Machine-learning estimates, not calculations

BaTiO$_3$(010) [Amm2]/Sr$_2$In$_2$O$_5$(100) [Ima2] junction by ML-estimated r2SCAN+rVV10 → work of separation 2.02 J/m²